Compound & Space group & System & Theory & Remark & Result \\
\hline
monoclinic Bi₃SbTe₆ & Cm & antisite tellurium on the antimony sublattice & ML-hybrid DFT (HSE06) & further charges may be stable & transition level above valence band (+1/0) 0.58 eV \\
rhombohedral (PH₄)Cl·3HF & R3 & - & ML-DFT (r2SCAN) & - & hole mass 5.5 m_e \\
orthorhombic SrGdAuTe₃ & Cmcm & neutral vacancy on the strontium sublattice, strontium chemical potential at its upper limit & ML-r²SCAN+rVV10 & - & defect formation energy 4.61 eV \\
LaLuO₃ (100) covered by Lu₂WO₆ (001) & - & - & ML-r²SCAN+rVV10 & this method failed a lab check & work of separation 2.18 J/m² \\
orthorhombic Ag₃AsS₄ (silver tetrathioarsenate) & Pmn2₁ & hydrogen in an interstitial position & an ML model of the study of a defect (r²SCAN, against HSE06's band edges) & further charges may be stable & defect's formation energy in mid-gap, under the growth that favours it 1.13 eV \\
trigonal Ca₂Ga₂S₅ & P3̄m1 & - & ML-r²SCAN+rVV10 and PBEsol & - & electronic permittivity 5.66 \\
crystalline In₃Zr deposited on amorphous ZrO₂ & - & - & ML-DFT (r2SCAN) & a learned potential made the glass & unrelaxed work of separation 1.55 J/m² \\
monoclinic C₃H₁₀N₉CaO₅ & C2 & - & ML-r²SCAN+rVV10 & - & bulk modulus 33.2 GPa \\